Learned estimates of DFT results for known or invented materials (not calculations):

formula	method	density (d) [g/cm3]
amorphous Si–Ti–O–N (25.9 at.% Si, 8.6 at.% Ti, 58.3 at.% O and 7.2 at.% N)	an ML model of a learned potential	2.6
amorphous Si–Mg–Ti–O (26.8 at.% Si, 5.6 at.% Mg, 2.8 at.% Ti and 64.8 at.% O)	an ML model of a learned potential	2.3
amorphous Sb78Ti12Ta10 oxynitride with 7% N	an ML model of a learned potential	5.1
amorphous MgGeTe (atomic ratio Mg:Ge:Te = 13:35:52)	an ML model of a learned potential	5.1
amorphous Si–Y–Mg–O (15.5 at.% Si, 14 at.% Y, 9.3 at.% Mg and 61.2 at.% O)	an ML model of a learned potential	3.7
amorphous Ga11Y3Sb6Te80	an ML model of a learned potential	5.7
amorphous AsSeS (atomic ratio As:Se:S = 26:19:55)	an ML model of a learned potential	3.0
amorphous GeTe (atomic ratio Ge:Te = 41:59)	an ML model of a learned potential	5.4